# ML estimates for possibly hypothetical materials

Q: What does ML-HSE06 with spin-orbit coupling where it matters, averaged at 300 K, over all directions give for ordered In<sub>0.2</sub>Al<sub>0.8</sub>Sb [No. 44]?
A: The avg. m<sub>h</sub>* at the HSE06 level is 0.3 m_e.

Q: What does ML-r2SCAN+U give for CoF<sub>8</sub>Li<sub>5</sub> [No. 1]?
A: The m<sub>h</sub>* is 33 m_e.

Q: What does ML-DFT-r2SCAN give for Mg<sub>3</sub>N<sub>6</sub>PbSn<sub>2</sub> [No. 13]?
A: The m<sub>h</sub>* is 1.2 m_e.

Q: What does ML-r2SCAN+U give for MnNa<sub>4</sub>O<sub>4</sub> [No. 42]?
A: The m<sub>h</sub>* is 11 m_e.